{"formula": "amorphous SiO2/HfO2 gate stack with 10.9×10¹⁴ cations/cm² in its ThO_x dipole layer", "xc": "ML-r²SCAN", "remark": "a learned potential made the glass; this method failed a lab check; the HfO2 is largely crystalline", "change in threshold voltage [V]": -0.413}
{"formula": "SiO2/HfO2 (amorphous, oxide dipole layer with Bi/V = 75/25)", "xc": "ML-r²SCAN", "remark": "a learned potential made the glass; this method failed a lab check; the HfO2 is largely crystalline", "change in threshold voltage [V]": -0.585}
{"formula": "amorphous SiO2/HfO2 with an oxide layer of 75% Sm and 25% Po", "xc": "ML-r²SCAN", "remark": "a learned potential made the glass; this method failed a lab check; the HfO2 is largely crystalline", "change in threshold voltage [V]": -0.734}
{"formula": "SiO2/HfO2 (amorphous, oxide dipole layer with Ta/V = 75/25)", "xc": "ML-r²SCAN", "remark": "a learned potential made the glass; this method failed a lab check; the HfO2 is largely crystalline", "change in threshold voltage [V]": -0.285}
{"formula": "SiO2/HfO2 (amorphous, oxide dipole layer with Mg/Y = 75/25)", "xc": "ML-r²SCAN", "remark": "a learned potential made the glass; this method failed a lab check; the HfO2 is largely crystalline", "change in threshold voltage [V]": -0.366}
{"formula": "SiO2/HfO2 (amorphous, oxide dipole layer with B/Na = 75/25)", "xc": "ML-r²SCAN", "remark": "a learned potential made the glass; this method failed a lab check; the HfO2 is largely crystalline", "change in threshold voltage [V]": -0.791}
{"formula": "amorphous SiO2/HfO2 with a mixed-oxide dipole layer (50% Bi, 50% U, 3.6×10¹⁴ cations/cm²)", "xc": "ML-r²SCAN", "remark": "a learned potential made the glass; this method failed a lab check; the HfO2 is largely crystalline", "change in threshold voltage [V]": -0.387}
{"formula": "SiO2/HfO2 (amorphous, oxide dipole layer with Ta/Rb = 75/25)", "xc": "ML-r²SCAN", "remark": "a learned potential made the glass; this method failed a lab check; the HfO2 is largely crystalline", "change in threshold voltage [V]": -0.809}
{"formula": "amorphous SiO2/HfO2 with an oxide layer of 75% B and 25% U", "xc": "ML-r²SCAN", "remark": "a learned potential made the glass; this method failed a lab check; the HfO2 is largely crystalline", "change in threshold voltage [V]": -0.265}
{"formula": "SiO2/HfO2 (amorphous, oxide dipole layer with Ca/Mo = 75/25)", "xc": "ML-r²SCAN", "remark": "a learned potential made the glass; this method failed a lab check; the HfO2 is largely crystalline", "change in threshold voltage [V]": -0.673}
{"formula": "SiO2/HfO2 (amorphous, oxide dipole layer with Zr/Ta = 75/25)", "xc": "ML-r²SCAN", "remark": "a learned potential made the glass; this method failed a lab check; the HfO2 is largely crystalline", "change in threshold voltage [V]": -0.100}
{"formula": "SiO2/HfO2 (amorphous, oxide dipole layer with Sc/Ca = 75/25)", "xc": "ML-r²SCAN", "remark": "a learned potential made the glass; this method failed a lab check; the HfO2 is largely crystalline", "change in threshold voltage [V]": -0.334}